crystal & space group & theory & remark & result \\
\hline
triclinic Al$_{5}$Ca$_{3}$Mg$_{10}$ & P$\bar{1}$ & ML-r²SCAN & - & bulk elastic modulus 42 GPa \\
VN(100)/CdCl$_{2}$(0001) stack, lattice match 2 & - & ML-r2SCAN+rVV10 & this method failed a lab check & W$_{sep}$ 0.4 J/m² \\
Fe–Co–B–P metallic glass (58 at.% Fe, 22 at.% Co, 14 at.% B and 6 at.% P) & - & ML-r²SCAN & a learned potential made the glass; the modulus is about 15% above a fully relaxed glass's & E-modulus 164 GPa \\
Fe–Co–Hf metallic glass (55 at.% Fe, 28 at.% Co and 17 at.% Hf) & - & ML-r²SCAN & a learned potential made the glass & energy of formation from the elements 0.0 eV atom⁻¹ \\